These calculated values have been blurred a little, so none is exact.

For reference, the approximate HSE06 binding energy of the complex for neutral defects (> 0 is attractive) for substitutional cadmium on the gallium site adjacent to a gallium monovacancy (Cd_{Ga}–V_{Ga}) in GaN (remark: Cd_Ga–v_Ga(0) can rearrange into a lower defect; the host may rearrange around Cd_Ga–v_Ga(0); Cd_Ga–v_Ga can rearrange into a lower defect) is 0.8 eV.
The entry for substitutional fluorine on the carbon site adjacent to substitutional phosphorus on the silicon site (F_{C}–P_{Si}) in 4H-SiC records the approximate HSE06 charge-state transition level (+3/+2) referenced to the VBM as about 0.14 eV.
If approximate r2SCAN+rVV10 with HSE06 band edges is used for monolayer PtSeTe stacked on monolayer HfSe2 (remark: unreliable, as it has next to no gap; this method failed a lab check: barrier for holes), the resulting valence band lineup (HfSe2 measured from PtSeTe) is -1.2 eV.
The approximate r2SCAN prediction for the energy barrier for three-dimensional migration of Co migration by the vacancy mechanism in Ta (Im-3m, bcc, on Ta's site, paired with a vacancy of Ta) is 2.22 eV.
For substitutional tin on the indium site adjacent to interstitial fluorine (Sn_{In}–F_{i}) in InGaZnO4 (P2/m, compositionally ordered alloy) (remark: Sn_In–F_i(+2) can rearrange into a lower defect; Sn_In–F_i(+1) is lower with its parts further apart; the host may rearrange around Sn_In–F_i(+1); Sn_In–F_i can rearrange into a lower defect), approximate PBE0 gives the charge-state transition level (+2/+1) referenced to the VBM as about 0.88 eV.
This section concerns a vacancy of Si next to interstitial H in HfSiO4 (I41/amd), whose metastable charge-state transition level (−1/−2) under the CBM in approximate HSE06 is 4.93 eV.
Method: approximate r2SCAN; property: lowest total energy found for defects 4.36 Å apart minus that of the nearest pair in the +2 charge state; structure: substitutional oxygen on the carbon site adjacent to a carbon monovacancy (O_{C}–V_{C}) in 4H-SiC (P63mc); value: about 1.25 eV.
Within approximate r2SCAN, the E(impurity at interface) − E(impurity in bulk Ge) for antimony occupying Ge or Si lattice sites at the interface of germanium on (110)-oriented silicon (incorporated dose: 1.59x10^14 at/cm2) comes to 0.06 eV.
In the approximate r2SCAN description of substitutional fluorine on the oxygen site adjacent to substitutional titanium on the zirconium site (F_{O}–Ti_{Zr}) in monoclinic ZrO2, the lowest total energy found for defects 4.81 Å apart minus that of the nearest pair in the +1 charge state is 0.17 eV.
According to approximate r2SCAN+rVV10, the unrelaxed separation energy per unit area for ML WS2/ZrSiS equals 0.15 J m⁻².
Here the binding energy of the complex for (Re_{Mo}–V_{Mo})^{0} from Re_{Mo}^{+1} + V_{Mo}^{-1} (> 0 is attractive) for substitutional rhenium on the molybdenum site adjacent to a molybdenum monovacancy (Re_{Mo}–V_{Mo}) in 2H-MoS2 (remark: the donor level of Re_Mo is probably too deep) is given by approximate HSE06 as about 1.2 eV.
The approximate r2SCAN+rVV10 with HSE06 band edges prediction for the valence band lineup (WSeS measured from MoSeS) of monolayer MoSeS stacked on monolayer WSeS (remark: this method failed a lab check: barrier for holes) is 0.26 eV.
If you need the binding energy of the complex for (Mg_{Si}–Zr_{Si})^{-2} from Mg_{Si}^{-2} + Zr_{Si}^{0} (> 0 is attractive) for Mg on Si's site next to Zr on Si's site in α-quartz SiO2 (P3221), approximate HSE06 gives about 0.19 eV.
System: substitutional zinc on the aluminum site adjacent to substitutional zirconium on the aluminum site (Zn_{Al}–Zr_{Al}) in AlN; functional: approximate HSE06; binding energy of the complex for neutral defects (> 0 is attractive): 4.23 eV.
The value we adopt for the approximate HSE06 charge-state transition level (0/−1) under the CBM of substitutional nitrogen on the carbon site adjacent to a carbon monovacancy (N_{C}–V_{C}) in 4H-SiC (P63mc) is about 1.22 eV.
Note that the approximate r2SCAN valence band lineup (In0.5Al0.5P measured from In0.5Ga0.5P) for the In0.5Al0.5P/In0.5Ga0.5P(001) heterojunction is about -0.16 eV.
As for the Al0.25Ga0.75N/GaN(0001) heterojunction with an interfacial Bi_N defect (incorporated dose: 2.85x10^14 at/cm2), the segregation energy from bulk GaN with approximate r2SCAN comes out at about 0.00 eV.
